formula	symmetry	method	ε_inf
Sr₂AgO₂F	No. 166	ML-DFT-r2SCAN	3.31